Approximate values from a learned model for known or invented materials (not first-principles results):

an ML model of a dielectric-dependent hybrid + SOC run on interface of β-(InxGa1−x)2O3 (x = 0.25) with β-AlInxGa1−xO3 (x = 0.25) on a (010) β-Ga2O3 substrate (remark: this method failed a lab check) finished: ΔE_v (first layer relative to the second layer) = 0.11 eV
an ML model of a dielectric-dependent hybrid + SOC run on interface of PbZrO3 with BiLuO3 on a (001) LaLu0.75Y0.25O3 substrate (remark: this method failed a lab check) finished: ΔE_v (first layer relative to the second layer) = -0.13 eV
an ML model of a dielectric-dependent hybrid + SOC run on interface of NaTaO3 with KxNa1−xTaO3 (x = 0.5) on a (001) Ba0.5Ca0.5Hf0.75Ge0.25O3 substrate (remark: this method failed a lab check) finished: ΔE_v (first layer relative to the second layer) = -0.02 eV
an ML model of a dielectric-dependent hybrid + SOC run on interface of β-Al0.25In0.5Ga1.25O3 with β-(AlxGa1−x)2O3 (x = 0.375) on a (010) β-Ga2O3 substrate (remark: this method failed a lab check) finished: ΔE_v (first layer relative to the second layer) = 0.12 eV
an ML model of a dielectric-dependent hybrid + SOC run on interface of PbSnxTi1−xO3 (x = 0.5) with LaScO3 on a (001) BaSn0.5Ge0.5O3 substrate (remark: this method failed a lab check) finished: ΔE_v (first layer relative to the second layer) = 0.80 eV
an ML model of a dielectric-dependent hybrid + SOC run on NaTaO3/Ba0.5Sr0.5TiO3 on KTa0.5Nb0.5O3(001) (remark: this method failed a lab check) finished: ΔE_v (first layer relative to the second layer) = -0.42 eV
an ML model of a dielectric-dependent hybrid + SOC run on interface of β-(AlxIn1−x)2O3 (x = 0.75) with β-AlInxGa1−xO3 (x = 0.25) on a (−201) β-AlGaO3 substrate (remark: this method failed a lab check) finished: ΔE_v (first layer relative to the second layer) = 0.03 eV
an ML model of a dielectric-dependent hybrid + SOC run on interface of LaxY1−xScO3 (x = 0.5) with SrxPb1−xZrO3 (x = 0.5) on a (001) GdScO3 substrate (remark: this method failed a lab check) finished: ΔE_v (first layer relative to the second layer) = -0.85 eV
an ML model of a dielectric-dependent hybrid + SOC run on interface of LaScO3 with LaGaxSc1−xO3 (x = 0.75) on a (001) GdScO3 substrate (remark: this method failed a lab check) finished: ΔE_v (first layer relative to the second layer) = 0.07 eV
an ML model of a dielectric-dependent hybrid + SOC run on β-Al0.75In0.5Ga0.75O3/β-Al0.75In0.25GaO3 on β-Al0.75In0.25GaO3(001) (remark: this method failed a lab check) finished: ΔE_v (first layer relative to the second layer) = 0.14 eV
an ML model of a dielectric-dependent hybrid + SOC run on interface of KNbO3 with BiAlxSc1−xO3 (x = 0.25) on a (001) LaAl0.5Ga0.5O3 substrate (remark: this method failed a lab check) finished: ΔE_v (first layer relative to the second layer) = -1.07 eV
an ML model of a dielectric-dependent hybrid + SOC run on SrHfO3/LaLuO3 on BaSn0.75Ge0.25O3(001) (remark: this method failed a lab check) finished: ΔE_v (first layer relative to the second layer) = -0.86 eV
an ML model of a dielectric-dependent hybrid + SOC run on interface of β-(AlxGa1−x)2O3 (x = 0.375) with β-(AlxGa1−x)2O3 (x = 0.75) on a (−201) β-Ga2O3 substrate (remark: this method failed a lab check) finished: ΔE_v (first layer relative to the second layer) = 0.25 eV
an ML model of a dielectric-dependent hybrid + SOC run on interface of CaSnO3 with SrHfO3 on a (001) KTaO3 substrate (remark: this method failed a lab check) finished: ΔE_v (first layer relative to the second layer) = -0.34 eV
an ML model of a dielectric-dependent hybrid + SOC run on interface of CaSnO3 with SrSnO3 on a (001) SrTiO3 substrate (remark: this method failed a lab check) finished: ΔE_v (first layer relative to the second layer) = -0.04 eV
an ML model of a dielectric-dependent hybrid + SOC run on interface of SrSnO3 with Ca0.5Pb0.5Sn0.5Ti0.5O3 on a (001) LSAT substrate (remark: this method failed a lab check) finished: ΔE_v (first layer relative to the second layer) = -1.90 eV